Machine-learned estimates follow: all values approximate what the named method would give, and none is a calculation or measurement. Some random noise has been added.

ML-HSE06 stepwise interstitial binding energy for the In3V cluster in Si (Fd-3m) after capturing a single Au interstitial (remark: all defects neutral): 3.0 eV.
Density functional theory with ML-HSE06 puts the vacancy-dopant cluster binding energy (amount by which the neutral cluster lies below all its isolated neutral parts) for a vacancy whose nearest neighbours include one As and two Sn in Si (Fd-3m) at about 3.6 eV.
Checked the ML-HSE06 association energy (energy released on pairing, with all species neutral) for the first-neighbour pair formed by substitutional Ag and the Mn_i defect in Si and got about 1.9 eV.
Our ML-HSE06 estimate of the stepwise interstitial binding energy for the Sc interstitial added to the Se2V cluster in Si (Fd-3m) (remark: all defects neutral) is about 2.1 eV.
With the ML-HSE06 functional, the attachment energy (one extra neutral interstitial joining a neutral cluster, positive if bound) for the Fe interstitial held at a dopant-vacancy complex of composition Zn4V in Si (Fd-3m) works out to 2.33 eV.
Method: ML-HSE06; property: interstitial detachment energy (cost of moving the added interstitial far from the cluster, all species neutral); structure: the P2V complex in Ge after capturing one F atom in an interstitial position; value: 1.4 eV.
Method: ML-HSE06; property: neutral binding energy (referenced to the two isolated neutral defects, positive if pairing is favoured); structure: a complex of a substitutional S atom and a single Na interstitial at nearest-neighbour separation in silicon; value: 0.8 eV.
Estimated neutral complex binding energy for a single Cu interstitial and substitutional Ag on the Ge site in adjacent positions in the germanium lattice (ML-HSE06): 1.1 eV.
Note on a defect pair in germanium with an extra Fe atom between lattice sites next to a single Mn atom replacing Ge (remark: all defects neutral): defect-pair binding energy with ML-HSE06 is about 2.2 eV.
For one Sc atom in an interstitial position trapped by a dopant-vacancy complex of composition Be4V in silicon, the ML-HSE06 trapping energy (energy released when the neutral cluster binds one more neutral interstitial) is 2.7 eV.
For Pd on a host lattice site and a substitutional vanadium atom on neighbouring sites in Ge, the binding energy (cost of moving the two defects far apart, all species neutral) at the ML-HSE06 level of theory is 1.79 eV.
Next is the Mg4V cluster in silicon after capturing the H_i defect (remark: all defects neutral), where ML-HSE06 puts the stepwise interstitial binding energy at 2.8 eV.
